# ML estimates for materials that may not exist (not first-principles results)

[ML-r2SCAN+rVV10] C4H3O2N2I (P21): conduction-band effective mass = 5.3 m_0
[ML-DFT-r2SCAN] LiUSbO6 (Cm): conduction-band effective mass = 21.7 m_0
[ML-r2SCAN+rVV10] RbSc3Se5 (P21/c): conduction-band effective mass = 1.28 m_0
[ML-DFT-r2SCAN] Ba2TiUS6 (R-3m): conduction-band effective mass = 2.01 m_0
[ML-r2SCAN+rVV10] GaScO3 (C2): conduction-band effective mass = 0.46 m_0
[ML-r2SCAN+rVV10] Ba8CeZr2Zn2S16 (Cmc21): conduction-band effective mass = 26.9 m_0
[ML-DFT-r2SCAN] Na3LiWO5 (P-1): conduction-band effective mass = 6.0 m_0
[ML-DFT-r2SCAN] SrCu(AsO4)(OH) (P212121): conduction-band effective mass = 6.7 m_0